However they are worded, all statements below give machine-learned estimates of the named method's results, not calculations or measurements. Some random noise has been added.

The segregation energy per atom (most stable interface position minus a position inside the semiconductor) for substitutional Sb on the Si site at the buried interface of Au (fcc)-covered Si(110) (remark: an idealized interface), according to surrogate r2SCAN, is -1.1 eV.
Our surrogate r2SCAN estimate of the relaxed work of adhesion for Mo(110) deposited over 0.55 ML of S on rhombohedral perovskite-type LaAlO3(10-10) (remark: not checked against measurements) is 0.2 J/m².
Turning to the N_Ge substitutional defect at the junction of amorphous Lu0.8Nb0.2O1.7 and Ge(001) (remark: an idealized interface; a learned potential made the glass), the surrogate r2SCAN interface segregation energy (lowest-energy interface site minus semiconductor bulk site) amounts to -0.5 eV.
[surrogate HSE06] The defect binding energy (pair and separate parts all uncharged, positive means bound) for one Au atom in place of a host Ge atom with interstitial Hf as its nearest neighbour in SiGe is 2.2 eV.
Surrogate HSE06 defect-pair binding energy for the first-neighbour pair formed by Co on the Ge sublattice and substitutional Fe in germanium (remark: all defects neutral): 0.56 eV.
The surrogate HSE06 value of the pair binding strength (energy by which the neutral pair lies below its separate neutral constituents) for a substitutional Mn atom with Y substituting for Si as its nearest neighbour in Si (Fd-3m) is 1.8 eV.
Applied to a vacancy with one Se and two B on neighbouring lattice sites in Si (Fd-3m) (remark: all defects neutral), surrogate HSE06 gives the overall binding energy as 4.03 eV.
The full dissociation energy (cost of separating the cluster into a vacancy and individual dopants, all neutral) for a cluster of two Zn and two N substituted next to a vacancy in germanium, according to surrogate HSE06, is about 5.37 eV.
For the nearest-neighbour configuration of the Mn_i defect and the As-on-Ce substitution in CeO2, we find the surrogate HSE06 pair binding energy (neutral charge states, negative if unbound) to be 3.2 eV.
This section concerns a film of Cu(111) on La2SiO5(100) (X1 oxyorthosilicate structure) with 1/4 ML of C at the interface (remark: not checked against measurements), whose work of separation in surrogate r2SCAN is 0.6 J/m2.
Within the surrogate r2SCAN approximation, the interface segregation energy (referenced to the dopant inside the semiconductor, negative if the best interface site attracts it) for substitutional P at an interface site in the YNi/Si(001) stack (remark: an idealized interface) takes the value -0.63 eV.
Surrogate HSE06 | one Pt atom in place of a host C atom adjacent to one W atom in an interstitial position in diamond | neutral-pair binding energy (positive when the pair is more stable than its separate neutral parts) | 4.15 eV
The value we adopt for the surrogate r2SCAN+rVV10 relaxed work of separation of Cu(111)/Pd2Si(0001) (Fe2P structure) with 9.7 atoms of O per square nanometre between film and substrate (remark: this method has passed no lab check, and failed one on pairs that react) is 1.82 J/m².
The table lists the surrogate HSE06 binding energy (separated minus paired, all defects neutral) for the Ba-on-B substitution and the W_i defect on neighbouring sites in bulk hexagonal BN as 5.70 eV.
For Nb on the Zn sublattice as a nearest neighbour of H substituting for Se in zinc-blende ZnSe, the surrogate HSE06 pairing energy (isolated neutral defects minus neutral pair, positive if bound) is about 1.7 eV.
With surrogate r2SCAN, the dopant segregation energy for the Te-on-Si substitution at the buried interface of NiGa-covered Si(111) (remark: an idealized interface) is -1.49 eV.
With surrogate r2SCAN, the segregation energy per atom (most stable interface position minus a position inside the semiconductor) for substitutional S on the Si site at the boundary between Si(111) and a film of PdGa (remark: an idealized interface) is -2.3 eV.
The surrogate r2SCAN+rVV10 prediction for the separation energy per unit area (after relaxation, impurity kept on the side that minimizes the energy) of Ta(110) on tetragonal zirconia-type HfO2(101) with 5.9 atoms/nm² of B trapped beneath the film (remark: this method failed a lab check: a work of adhesion's change between two substrates) is 2.4 J/m².
